Rough figures, taken from calculations and perturbed at random

{"formula": "HfO2", "sg": "Pca21", "case": "substitutional Ta on the Hf sublattice", "xc": "approximate HSE06", "position of the 0/-1 level above the VBM [eV]": 5.22}
{"formula": "sphalerite-type CdTe", "case": "arsenic replacing a tellurium atom paired with chlorine in place of one tellurium atom", "xc": "approximate HSE06", "remark": "the host may rearrange around As_Te–Cl_Te(+2); the host may rearrange around As_Te(+1)", "binding energy (positive if they attract) (Fermi level at the valence band's top) [eV]": -0.09}
{"formula": "AlN", "sg": "P63mc", "case": "Au on interstitial sites [-1], wurtzite", "xc": "approximate r2SCAN", "migration barrier (within the (0 0 1) plane) [eV]": 0.55}
{"formula": "HfZrO4", "sg": "Pc", "case": "complex of the Mg_Hf substitutional defect and an interstitial H atom at nearest-neighbour separation, an ordered alloy", "xc": "approximate HSE06", "transition level above valence band (-1/-3) [eV]": 4.41}